Estimates for ideal, clean interfaces

Formula	Functional	Remark	Work of separation W_sep [J m-2]
P63/mmc TiSe(10-10) on P63/mmc Hf2S(10-12)	estimated r2SCAN+rVV10	-	2.69
cubic NbO(100) on cubic Pd(100)	estimated r2SCAN+rVV10	-	4.52
orthorhombic TaNi3(100) on hexagonal Ru7B3(10-10)	estimated r2SCAN+rVV10	-	4.84
monoclinic TaSb2(001) on orthorhombic AlGaN2(100) [wurtzite (11-20)]	estimated r2SCAN+rVV10	this method failed a lab check: work of separation	2.19
orthorhombic Cu3Al(100) on orthorhombic NiGe(011)	estimated r2SCAN+rVV10	-	2.46
cubic YbIn(100) on cubic InP(100)	estimated r2SCAN+rVV10	this method failed a lab check: work of separation	2.38
cubic Cu(111) on trigonal BaMg2As2(10-11)	estimated r2SCAN+rVV10	this method failed a lab check: work of separation	1.19
cubic Ca(110) on cubic NbIr3(100)	estimated r2SCAN+rVV10	-	3.11